Surrogate-model predictions

With ML-estimated r2SCAN+rVV10, we obtain for TiC(100) grown on SrBi2O4(100) (remark: this method failed a lab check: work of separation) a work of separation of 0.56 J/m². Calculations on BeO(11-20) grown on ScAuSn(110) with ML-estimated r2SCAN+rVV10 yield a work of separation of 0.62 J/m². Calculations on YPd3(100) grown on Ti2O(01-11) with ML-estimated r2SCAN+rVV10 yield a work of separation of 3.6 J/m². With ML-estimated r2SCAN+rVV10, we obtain for ZrNi3(10-10) grown on TaN(10-10) [P-62m] a work of separation of 4.81 J/m².